Output of a DFT surrogate for known or invented materials (not first-principles results)

We ran ML-r²SCAN+rVV10 with HSE06 band edges on the Cu2MgSiS4 (010) (Pmn21)/SiC2N4 (100) (Pn-3m) interface and found that its valence offset (film less substrate) is 1.5 eV.

We ran ML-DFT-r2SCAN on monoclinic NiMnO (P21/c) and found that its predicted band gap is 0.0 eV.

We ran ML-DFT-r2SCAN on cubic Li3Si(210) (Pm-3n) and found that its work function is 3.1 eV.

We ran an ML model of a dielectric-dependent hybrid + spin-orbit coupling on the interface of YScO3 with NaSbO3, strained to SrGeO3 (001) (remark: this method failed a lab check) and found that its electron barrier from the first layer into the second is -3.7 eV.

When monoclinic Cs8TiAs2Se11 (P21/c) is calculated with ML-r²SCAN+rVV10, the mean lattice thermal conductivity with one isotope of each element at 300 K by the Boltzmann equation in r2SCAN is 0.24 W/(m K).

We ran ML-r²SCAN+rVV10 on a-Te0.52W0.48O2.48 (remark: a learned potential made the glass) and found that its Young's modulus is 45 GPa.

When monoclinic YVBr3 (C2/m) is calculated with ML-HSE06+D3, the predicted band gap is 2.0 eV.

When trigonal Ta3Al2Ga4 (P321) is calculated with ML-DFT-r2SCAN, the bulk modulus is 158 GPa.

When CuTmO2 (R3m) is calculated with ML-DFT-HSE06, the electronic permittivity is 4.2.

When a NdGa2 (0001) (P6/mmm) contact on Nb2O5 (100) (C2/c) is calculated with ML-r²SCAN+rVV10 with HSE06 band edges (remark: this method failed a lab check; 4f levels left out), the electron barrier is 0.2 eV.

When interstitial In diffusion in rhombohedral In2Se2S (R-3m) (ion charge: 2, path: the easiest) is calculated with ML-HSE06 on a learned potential's paths, the migration barrier is 1.0 eV.

We ran ML-r²SCAN with HSE06's shift on a-Hf0.93Lu0.07O1.965 (remark: a learned potential made the glass; this method failed a lab check) and found that its predicted Tauc gap is 5.5 eV.

When NbRh3/CdSe (0001) is calculated with ML-DFT-r2SCAN, the interface energy is 1.0 J/m².

When C4Co20Fe76 metallic glass is calculated with ML-DFT-r2SCAN (remark: a learned potential made the glass), the formation energy is 0.1 eV/atom.

We ran ML-vdW-DF3-opt2 on rhombohedral YHO (R-3m) and found that its predicted band gap is 3.0 eV.

We ran ML-DFT-r2SCAN on the (110) surface of La5Ru3Ga2 (I213) and found that its surface energy is 1.0 J/m2.

We ran ML-DFT-r2SCAN on orthorhombic Ba2RhPd(012) (Pmma) and found that its work function is 2.2 eV.

We ran ML-DFT-r2SCAN on the (102) surface of LaNbN2 (Pmmn) and found that its work function is 2.7 eV.

When the interface of LaInO3 with Bi0.5La0.5ScO3, strained to SrTiO3 (001) is calculated with an ML model of a dielectric-dependent hybrid + spin-orbit coupling (remark: this method failed a lab check), the electron barrier from the first layer into the second is -0.6 eV.

When I41/amd ZrSiO4(100) on P63/mmc MgMoN2(10-12) is calculated with ML-r²SCAN+rVV10 with HSE06 band edges, the valence offset (film less substrate) is -4.3 eV.

We ran ML-DFT-r2SCAN on amorphous SiO2/HfO2 with an oxide layer of Mo (remark: a learned potential made the glass; this method failed a lab check; the HfO2 is largely crystalline) and found that its threshold shift is -0.25 V.

We ran ML-DFT-r2SCAN on a pair of Rh_Zn and Zn_Rh antisite defects in gamma-brass Rh2Zn11 (charge: 0) and found that its energy to exchange two nearby atoms is 0.2 eV.

We ran ML-r²SCAN+rVV10 on a-W0.73Si0.19Zr0.08O2.73 (remark: a learned potential made the glass) and found that its Young's modulus is 41 GPa.

We ran ML-DFT-r2SCAN on triclinic RbNa2VO4 (P-1) and found that its electronic permittivity by r2SCAN is 2.7.

We ran ML-DFT-r2SCAN on TiRhIrIn (I-4m2) and found that its shear modulus is 93 GPa.

When monoclinic BaFeCr2O8(001) (C2/m) is calculated with ML-DFT-r2SCAN, the surface energy is 0.5 J/m2.

We ran ML-DFT-r2SCAN on orthorhombic Sr2InTiS5(010) (Cmc21) and found that its ionization energy is 4.5 eV.

We ran ML-r²SCAN+U on monoclinic CeNi2F8 (C2/m) and found that its mean electron effective mass is 44 m_e.

When tetragonal Y5NiS4 (I4/m) is calculated with ML-rev-vdW-DF2, the predicted band gap is 0.0 eV.

We ran ML-r²SCAN+rVV10 on the (130) surface of KLiNd2TeS3 (Cmcm) (remark: 4f levels left out) and found that its ionization energy is 4.8 eV.

When Tc and W on each other's sites in WTcS4 (Cmm2) (charge: 0) is calculated with ML-r²SCAN+rVV10, the energy to exchange two nearby atoms is 0.1 eV.

When monoclinic Ga3Se5 (C2/m) is calculated with ML-r²SCAN+rVV10, the predicted band gap is 1.2 eV.